Formula; Theory; Remark; Formation energy [eV atom⁻¹]
amorphous Lu-Ti-Nb (41 at.% Ti and 8 at.% Nb, balance Lu); ML-r2SCAN meta-GGA; a learned potential made the glass; 0.14
amorphous W71N13P16; ML-r2SCAN meta-GGA; a learned potential made the glass; 0.12
amorphous titanium zirconium aluminum oxide (Zr/(Ti+Zr+Al) = 0.45, Al/(Ti+Zr+Al) = 0.07); ML-r2SCAN+rVV10; a learned potential made the glass; -3.47
amorphous tin silicon zinc gallium oxide (Si/(Sn+Si+Zn+Ga) = 0.26, Zn/(Sn+Si+Zn+Ga) = 0.22, Ga/(Sn+Si+Zn+Ga) = 0.09); ML-r2SCAN+rVV10; a learned potential made the glass; -2.06